Machine-learning estimates, not calculations

| compound | system | functional | stabilization energy of the pair in Mo_Hf(0) + Si_O(0) → Mo_Hf–Si_O(0) [eV] |
|---|---|---|---|
| baddeleyite-type HfO2 | complex of Mo on the Hf sublattice and the Si_O substitutional defect at nearest-neighbour separation | ML-predicted HSE06 | 1.99 |